Approximate values from a learned model for known or invented materials.

ML-r²SCAN+rVV10 run on amorphous C41H19Si36N4 at 2.207 g/cm³ (remark: a learned potential made the glass) finished: elastic modulus = 164 GPa
ML-r²SCAN+rVV10 run on non-crystalline B₀.₄₅Zn₀.₂₅Ge₀.₂Si₀.₁O₁.₅₂₅ (remark: a learned potential made the glass) finished: elastic modulus = 53 GPa
ML-r²SCAN+rVV10 run on non-crystalline Si₀.₆₉B₀.₂₃Y₀.₀₈OxNy (N/(N+O) = 0.46) (remark: a learned potential made the glass) finished: elastic modulus = 123 GPa
ML-r²SCAN+rVV10 run on amorphous Si25Te51S24 (remark: a learned potential made the glass) finished: elastic modulus = 14 GPa
ML-r²SCAN+rVV10 run on non-crystalline Nb₀.₅₇Ga₀.₄₃O₂.₀₇ (remark: a learned potential made the glass) finished: elastic modulus = 74 GPa
ML-r²SCAN+rVV10 run on amorphous Ge38As22P8Te32 (remark: a learned potential made the glass) finished: elastic modulus = 33 GPa
ML-r²SCAN+rVV10 run on non-crystalline Hf₀.₅₃Al₀.₄₂Nb₀.₀₅O₁.₈₁₅ (remark: a learned potential made the glass) finished: elastic modulus = 151 GPa
ML-r²SCAN+rVV10 run on non-crystalline Si₀.₅₂Hf₀.₄₈OxNy (N/(N+O) = 0.22) (remark: a learned potential made the glass) finished: elastic modulus = 120 GPa